Surrogate-model predictions for real and hypothetical materials (not first-principles results)

monoclinic Mo3NPdRu in P2_1/m, neutral nitrogen-site vacancy (VN) by ML-DFT (r2SCAN) -> change in total cell magnetization due to one vacancy 0.00 μ_B